Properties predicted by machine learning for known or invented materials:

We ran ML-RPBE on the (1 1 0) La₅Ni₂As surface (I4/mcm) and found that its adsorption energy of OH calculated with the RPBE functional is -2.09 eV.